Estimates, from a fitted model

# ML-estimated band-gap energy [eV]; ML-estimated highest zone-centre phonon frequency [cm⁻¹]; ML-estimated point of fusion [K]
GaCu₇Se₅I: 1.45 250 1191
Dy₂HfSe₅: 0.80 230 1844
Fe₂Ge₀.₀₅Si₀.₉₅O₄: 3.27 950 1602
CeGeC₂O₈: 3.69 1600 961
CsCe₂CuS₄: 1.80 320 1628
ZnIn₀.₃Pd₀.₇CuSe₃: 1.14 250 1128
K₂Mn₃Se₄: 2.31 240 1302
Al₀.₉B₀.₁K₆Sb₃: 1.04 410 959
Al0.98Cd0.01Sb0.99S0.02: 1.59 350 1226
YV3Se3O15: 2.61 980 982
NiCuOF: 2.77 590 1387
Fd-3m FeAl0.6C1.4O4: 3.23 1500 1221
RbCdGeO₃F: 4.42 880 1329
BaPt6ON8: 1.06 920 1399
Ba₃Nb₃GaO₁₂ (R-3, rhombohedral): 3.91 880 1677
Fd-3m Cr1.05Fe0.95NiO4: 1.98 700 1849
Cs₂ZrSb₂Se₄S₂: 1.41 330 1037
CoBr₂O₆: 3.73 930 583
BaBe₀.₄Cd₁.₆As₂: 0.73 390 1377
CoSe₀.₀₃₉₉O₁.₂₉₀₁: 2.06 650 1722
PbCrO₂.₉₈F₀.₀₂: 1.43 740 1441
Mg₀.₉Ni₀.₁F₂: 7.56 560 1460
Ag₃BrS₃Se: 1.96 380 755
YbTe₀.₇₆S₀.₂₄: 1.45 190 1943